Task: estimate the ML-RPBE result for the (015) surface of Fe5Ni6Ir (Immm).
Answer: adsorption energy of N by RPBE -0.09 eV